Machine-learning estimates, not calculations

wurtzite GaN, Mn in place of one Ga atom next to an extra, interstitial Na atom; ML-predicted HSE06; binding energy of the complex formed via Mn_Ga(0) + Na_i(+1) → Mn_Ga–Na_i(+1): 0.21 eV
germanium, interstitial O next to interstitial O; ML-HSE06; binding energy in the neutral charge state: 0.6 eV
theta-Al2O3, C on O's site next to Lu on Al's site; ML-predicted HSE06; complex binding energy, C_O(-1) + Lu_Al(0) → C_O–Lu_Al(-1): 0 eV
β-Ga2O3, K interstitial directly beside a single N interstitial; surrogate HSE06; binding energy when E_F lies at the conduction band's bottom: 0.95 eV
m-ZrO2, selenium in place of one oxygen atom next to tungsten on the zirconium site; ML-estimated HSE06; binding energy (positive if they attract) (Se_O(-1) + W_Zr(-1) + e⁻ → Se_O–W_Zr(-3)): 0.9 eV
zinc-blende GaP, yttrium replacing a gallium atom paired with zinc replacing a gallium atom; ML-HSE06; binding energy for E_F pinned at mid-gap: 0.04 eV
bixbyite In2O3, Sn on the In sublattice paired with one Hf atom in place of a host In atom at nearest-neighbour distance; ML-predicted HSE06; binding energy with pair and constituents neutral: -0.34 eV
HfZrO4 (Pc), nearest-neighbour pair of La at a site normally held by Zr and Zn occupying one Hf site, an ordered alloy; estimated HSE06; binding energy when E_F lies at the conduction band's bottom: -0.15 eV
o-HfO2 (Pca21), one Li atom in place of a host Hf atom immediately neighbouring W occupying one Hf site; ML-estimated HSE06; binding energy (positive if they attract) (Li_Hf(0) + W_Hf(+2) → Li_Hf–W_Hf(+2)): 0.51 eV
litharge-type SnO, Ag_Sn-Be_Sn pair; estimated HSE06; neutral binding energy: 0.41 eV
α-quartz GeO2, Cl_O-Y_Ge pair; ML-estimated HSE06; stabilization energy of the pair in Cl_O(+1) + Y_Ge(-1) → Cl_O–Y_Ge(0): 1.4 eV
α-quartz SiO2, nearest-neighbour configuration of a single As atom replacing Si and substitutional Y on the Si site; estimated HSE06; binding energy (attraction positive) for As_Si(+1) + Y_Si(0) → As_Si–Y_Si(+1): 0.75 eV
bulk hexagonal BN, Fe on B's site next to N on B's site; ML-estimated HSE06; binding energy (positive if they attract) (Fe_B(-1) + N_B(0) → Fe_B–N_B(-1)): 1.16 eV
rutile SnO2 (P42/mnm), antimony in place of one tin atom beside substitutional germanium on the tin sublattice; estimated HSE06; binding energy associated with Ge_Sn(0) + Sb_Sn(+1) → Ge_Sn–Sb_Sn(+1): 0.02 eV
C (Fd-3m), B on C's site next to interstitial Cu; ML-estimated HSE06; binding energy when E_F lies at the valence band's top: 1.64 eV
rock-salt MgO, Ga_Mg-N_i complex; surrogate HSE06; energy released by the reaction Ga_Mg(+1) + N_i(0) → Ga_Mg–N_i(+1): 0.2 eV
wurtzite ZnO, Cl_i-Li_i complex; ML-predicted HSE06; neutral complex dissociation energy: -0.23 eV
ZB GaAs, Al_Ga-Mn_i pair; ML-predicted HSE06; defect-pair binding energy for Al_Ga(0) + Mn_i(+1) → Al_Ga–Mn_i(+1): 0.13 eV
2H-MoS2, Zn on the Mo sublattice paired with P on the S sublattice at nearest-neighbour distance; ML-predicted HSE06; complex binding energy with E_F at mid-gap: 0.33 eV
zinc-blende ZnSe, Y_Zn-V_Se pair; ML-predicted HSE06; binding energy of the pair in charge state -1: 1.63 eV
InGaZnO4 (P2/m), F_O-Re_Ga pair, an ordered alloy; ML-HSE06; binding energy (positive if they attract) (between neutral defects): 0.12 eV
wurtzite AlN (P63mc), nearest-neighbor pair of Zn on the Al site and Y substituting for Al; surrogate HSE06; binding energy (positive if they attract) (Y_Al(0) + Zn_Al(0) → Y_Al–Zn_Al(0)): 0.16 eV
cubic ZnS, complex of substitutional F on the S sublattice and substitutional Si on the S sublattice; estimated HSE06; binding energy of the neutral pair: 2.18 eV
InP, Hf incorporated on the In sublattice neighboring the vanadium interstitial; ML-estimated HSE06; E_bind (Hf_In^{•} + vanadium_i^{×} ⇌ (Hf_In–vanadium_i)^{•}, > 0 is attractive): 0.22 eV